Machine-learning estimates for known or invented materials (not simulated directly):

| compound | symmetry | method | formation energy [eV/atom] |
|---|---|---|---|
| Mo2Fe3Ge2 | R3m | ML-r2SCAN | 0.05 |
| Sn3CuPt4Sr2 | P-4m2 | ML-r2SCAN | -0.74 |
| SnAuBa2Se5 | I4/mmm | ML-r2SCAN+rVV10 | -1.18 |
| SnCoFe6Ga8 | P-1 | ML-r2SCAN | -0.03 |